These calculated values have been blurred a little, so none is exact

[approximate HSE06] litharge-type SnO, diffusing Ge interstitials carrying total charge 0: migration energy (within the (0 0 1) plane) = 0.78 eV
[approximate r2SCAN] SiC, O_Si with a neighbouring V_Si with charge 0, 4H, unpaired electrons: 2 (remark: In r2SCAN the search met a form with two or more host atoms on other elements' sites, 5.6 eV under the path's top; The r2SCAN search in 96 sites also met a path whose top is at only about 6.6 eV; If the spin changes on the way, to 0 unpaired electrons, the barrier in r2SCAN could be as low as 5.44 eV; If the spin changes on the way, to 0 unpaired electrons, the barrier in HSE06 could be as low as 5.82 eV, or lower if opposite spins part; In r2SCAN, in the smaller cell, this record's own spin lies at only 6.23 eV at the highest saddle of the path with 0 unpaired electrons): migration barrier (within the (0 0 1) plane) = 7.83 eV
[approximate r2SCAN] SiGe, interstitial B atoms, q = +1, ordered zinc-blende: energy barrier for diffusion (excluding formation) (in all three dimensions) = 0.37 eV
[approximate r2SCAN] Si2N2O (space group Cmc21), F on the N site paired with a N vacancy in the +3 charge state, orthorhombic (remark: r2SCAN's barrier changed by -0.31 eV from the smaller supercell to the larger, so it may not be converged in the cell's size; The guest and the vacancy have formal charges of one sign, so they may repel, and be kept together only by the definition; At the highest saddle the closed shell isn't the lowest electronic state): long-range migration barrier (along [0 1 0]) = 3.69 eV
[approximate r2SCAN] rutile SnO2, Ga on Sn moving with a neighbouring V_Sn in charge state -5 (remark: r2SCAN's barrier changed by -0.32 eV from the smaller supercell to the larger, so it may not be converged in the cell's size; The guest and the vacancy have formal charges of one sign, so they may repel, and be kept together only by the definition): energy barrier for diffusion (excluding formation) (along [0 0 1]) = 2.24 eV
[approximate r2SCAN] BN (space group F-43m), mobile interstitial Si [+2], zinc-blende: migration enthalpy (in all three dimensions) = 4.59 eV
[approximate r2SCAN] GeO2, Ti atom at an interstitial site [+2], α-quartz (remark: At the highest saddle the closed shell isn't the lowest electronic state): long-range migration barrier (in all three dimensions) = 2.68 eV
[approximate r2SCAN] Ge, Mo on interstitial sites [+1], diamond-cubic, unpaired electrons: 1 (remark: The search reached its limit of time before it had tried every likely hop, so a lower path is likelier than usual; The program warned of excitonic_instability at the lowest form or on the highest hop, so an electronic state may not be the lowest; If the spin changes on the way, to 3 unpaired electrons, the barrier in r2SCAN could be as low as 0.68 eV; If the spin changes on the way, to 5 unpaired electrons, the barrier in r2SCAN in the smaller cell could be as low as 0.83 eV): migration barrier (in all three dimensions) = 0.85 eV